Estimates, from a fitted model

# ML-estimated band gap [electron-volts]; ML-estimated volume per atom [Å³]; ML-estimated highest phonon frequency [cm-1]; ML-estimated heat of formation [eV/at.]; ML-estimated total thermal conductivity [W/(m K)]
Cs<sub>4</sub>CuSb<sub>2</sub>Cl<sub>11.92</sub>I<sub>0.08</sub> (C2/m) = 1.22 31.5 320 -1.55 0.394
CrInCu<sub>2</sub>S<sub>4</sub> = 1.36 18.68 380 -0.66 1.36
BaSc<sub>2</sub>Se<sub>4</sub> = 1.74 25.7 280 -2.07 1.54
CsGaS2O6 = 5.58 16.42 1100 -1.77 1.82
Ba<sub>0.1</sub>Bi<sub>1.5</sub>Sb<sub>0.5</sub>Se<sub>3</sub> = 0.64 28.3 190 -0.36 0.56
Cs2Sn0.91In0.09I5.95 = 1.22 44.5 170 -1.07 0.392
CsNa(PSe<sub>4</sub>)<sub>2</sub> = 2.24 30.0 460 -0.52 0.69
AsBrSn$_{2}$ (R-3m) = 0.83 28.5 170 -0.39 2.49
BaErAgSe<sub>3</sub> = 2.12 26.4 180 -1.73 0.95
Rb<sub>2</sub>LiGaH<sub>6</sub> = 3.95 14.51 1600 -0.29 1.68
LiLaSO = 4.19 17.39 520 -2.75 3.37
RuCoO<sub>3</sub> = 0.63 10.06 640 -1.22 8.2
YbAgGeSe<sub>4</sub> = 1.44 24.9 270 -0.88 0.85
SrNd2Si3O10 = 6.46 13.19 1000 -3.50 1.32
ZrAlAgS<sub>4</sub> = 1.94 21.1 450 -1.31 1.08
KSnCl<sub>3</sub> = 3.53 30.0 240 -1.58 0.63
Sn<sub>0.99</sub>Cd<sub>0.01</sub>Cl<sub>2</sub> (P6<sub>3</sub>mc) = 3.90 26.9 250 -1.11 0.89
AsCe<sub>3</sub>Cl<sub>2</sub>Se<sub>5</sub> = 1.85 26.2 270 -1.84 0.79
Rb<sub>4</sub>BaGe<sub>2</sub>O<sub>7</sub> = 4.66 19.30 790 -2.20 0.99
Sb<sub>1.94</sub>Bi<sub>0.06</sub>O<sub>3</sub> = 3.16 16.65 720 -1.44 1.73
Tl<sub>0.7</sub>Au<sub>1.3</sub>O<sub>3</sub> = 1.76 13.20 650 -0.43 3.78
In4LaNaSe8 = 1.77 26.7 240 -1.03 0.72
Cu<sub>1.4</sub>Li<sub>0.6</sub>TeS<sub>3</sub> = 1.64 20.5 420 -0.35 1.36
Bi0.79Na0.21FeO3 = 1.95 12.50 680 -1.54 2.57